Output of a DFT surrogate for known or invented materials (not calculations):

compound	space group	case	functional	remark	result
Te2NpAsSe2	No. 4	(001)-oriented surface	ML-RPBE	-	adsorption energy of N by RPBE 1.56 eV
NaTiF4	Pbcn	-	ML-r2SCAN+U	-	hole mass 27.2 m_e
Zn(NO3)2	I-42d	-	ML-DFT (r2SCAN)	-	electronic permittivity 2.55
GaGeSb	No. 44	C_Ga defect	ML-DD-RSH-CAM	further charges may be stable	transition level above valence band (0/-1) 0.21 eV
SnNbS2	P63/mmc	-	ML-hybrid DFT (HSE06)	-	estimated band gap 0.00 eV
β-Al0.25In0.5Ga1.25O3/β-Al1.25In0.5Ga0.25O3 on β-Ga2O3(−201)	-	-	an ML model of a dielectric-dependent hybrid with spin–orbit coupling	this method failed a lab check	hole barrier from the first layer into the second 0.29 eV
AgSnGaF6	P-31c	-	ML-DFT (r2SCAN)	-	static dielectric constant 15.7
Rh2Sn on 6H-SiC(0001)	-	-	ML-r2SCAN with HSE06 band edges	this method failed a lab check	electron barrier 1.19 eV